According to ML-r2SCAN+rVV10, InGaCaSe4 [I-4] has a mean lattice thermal conductivity with one isotope of each element at 300 K by the Boltzmann equation in r2SCAN of 0.89 W/(m K). According to ML-DFT-r2SCAN, BiAgLa2S5 [Pnma] has a mean lattice thermal conductivity with one isotope of each element at 300 K by the Boltzmann equation in r2SCAN of 0.93 W/(m K). According to ML-r2SCAN+rVV10, MgCd2Te3 [Cc] has a mean lattice thermal conductivity with one isotope of each element at 300 K by the Boltzmann equation in r2SCAN of 3.6 W/(m K). At the ML-r2SCAN+rVV10 level, BiAlScTe3As [P-1] shows a mean lattice thermal conductivity with one isotope of each element at 300 K by the Boltzmann equation in r2SCAN of 1.66 W/(m K).